Source of all values: a machine-learned model estimating the named method's output, not calculations or measurements. Some random noise has been added.

When a pair of adjacent defects in rhombohedral LaAlO3 comprising the C_La substitutional defect and Cl on the O sublattice is treated with estimated HSE06, the defect binding energy (pair and separate parts all uncharged, positive means bound) is 2.0 eV.
Next is interstitial W at the interface of Si(110) with an overlayer of EuSi2 (remark: an idealized interface), where estimated r2SCAN puts the solute segregation energy (energy with the dopant at its preferred interface site less that with it in the semiconductor) at -2.59 eV.
With the estimated HSE06 functional, the binding energy for an adsorbed Co atom and the Nb adatom side by side in monolayer MoSe2 (remark: all defects neutral) works out to about 2.79 eV.
We report the estimated r2SCAN energy of segregation (dopant at the optimal interface site minus dopant in the semiconductor) for W at an interstitial site at the Si(001) face beneath a layer of YH2 (relaxed from COD 9009050) (remark: an idealized interface) as -2.11 eV.
Q: What is the estimated HSE06 binding energy (drop in energy from two distant neutral defects to one neutral pair) for the Ru-on-Ge substitution in the first coordination shell of substitutional B on the Ge site in germanium? A: 0.0 eV.
For the stepwise interstitial binding energy for a single Zr interstitial trapped by the Sb3V complex in Si (remark: all defects neutral), the estimated HSE06 value is 1.8 eV.
Our estimated HSE06 estimate of the defect-pair binding energy for the Ta interstitial immediately neighbouring interstitial H in β-Ga2O3 (remark: all defects neutral) is about -0.1 eV.
The predicted work of separation for an overlayer of Ag(111) on tetragonal zirconia-type ZrO2(001) with S at 8.5 atoms per nm² at the buried interface (remark: this method failed a lab check: a work of adhesion's change between two substrates), using estimated r2SCAN+rVV10, is 0.45 J/m2.
The table lists the estimated r2SCAN work of adhesion (energy per area to part the interface into relaxed surfaces, leaving the impurity where the energy is lower) for Rh(111)/Pt-ended PtCoO2(0001) (delafossite structure) with Zr at an areal density of 4.2 nm^-2 between film and substrate (remark: not checked against measurements) as about 3.88 J/m2.
The estimated r2SCAN data give the work of adhesion (energy per area to part the interface into relaxed surfaces, leaving the impurity where the energy is lower) for Be(0001) on rutile-type MgF2(101) with a sheet density of 5.9e14 S atoms per cm² trapped beneath the film (remark: not checked against measurements) as 0.1 J/m2.
Within estimated HSE06, the complex binding energy (sum of the two neutral formation energies minus that of the neutral pair) for a defect pair in Si (Fd-3m) with Te occupying one Si site next to a substitutional Sn atom comes to 1.02 eV.
